Values estimated by a neural network.

## orthorhombic K$_{3}$Y$_{2}$Np$_{2}$InS$_{9}$ (Pmmm, No. 47), V$_\text{Y}$ defect
ML-r2SCAN+rVV10 with HSE06 band edges results
remark: further charges may be stable
ε(0/-) − E$_{v}$: 0.5 eV

## BaBe2WN4 (P31c), neutral N vacancy, N-rich
ML-r²SCAN results
defect formation enthalpy ΔH$_{f}$: 3.5 eV

## ringwoodite (Mg$_{2}$SiO$_{4}$), Ti$_\text{Si}$ defect, in the growth that favours it most
ML-r2SCAN with HSE06 band edges results
remark: further charges may be stable
formation energy with the Fermi level at midgap: 0.7 eV

## Hf(0001) on top of CaWO$_{4}$(001)
ML-r2SCAN+rVV10 with HSE06 band edges results
n-type Schottky barrier height: 1.0 eV

## rhombohedral KRaY(BO$_{3}$)$_{2}$ (R3m, No. 160)
ML-r²SCAN results
high-frequency dielectric constant ε$_{∞}$ (r2SCAN): 3.0

## monoclinic RbNaV$_{2}$O$_{6}$ (C2/c, No. 15)
ML-r²SCAN results
rigidity modulus: 17 GPa

## tetragonal MgFeTe$_{2}$ (P-4m2, No. 115)
ML-HSE06 results
high-frequency dielectric constant ε$_{∞}$: 6.3

## Pnma NiSi(111)/R-3m CaCN$_{2}$(01-12) interface
ML-r2SCAN+rVV10 results
remark: this method failed a lab check
work of separation: 1.0 J/m2